ML estimates for materials that may not exist (not simulated directly).

ML-r²SCAN run on Ti₃Pt gate on SiO₂ (remark: a learned potential made the glass; this method failed a lab check) finished: Φ_m,eff = 3.8 eV
ML-r²SCAN run on Ga3Ni on amorphous ZrO2 with 7 O/nm² between them (remark: a learned potential made the glass; this method failed a lab check) finished: Φ_m,eff = 4.5 eV
ML-r²SCAN run on AuRe gate on Al₂O₃ (remark: a learned potential made the glass; this method failed a lab check) finished: Φ_m,eff = 4.7 eV
ML-r²SCAN run on Zn gate on HfO₂, with 4.5 O/nm² at the interface (remark: a learned potential made the glass; this method failed a lab check) finished: Φ_m,eff = 4.3 eV
ML-r²SCAN run on Ta₃Zr gate on HfSiO₄ (remark: a learned potential made the glass; this method failed a lab check) finished: Φ_m,eff = 4.0 eV
ML-r²SCAN run on W₃Au gate on HfSiO₄ (remark: a learned potential made the glass; this method failed a lab check) finished: Φ_m,eff = 4.5 eV
ML-r²SCAN run on crystalline Ti₃V gate on HfO₂, with 7 O/nm² at the interface (remark: a learned potential made the glass; this method failed a lab check) finished: Φ_m,eff = 3.7 eV
ML-r²SCAN run on InIr gate on Al₂O₃ (remark: a learned potential made the glass; this method failed a lab check) finished: Φ_m,eff = 4.2 eV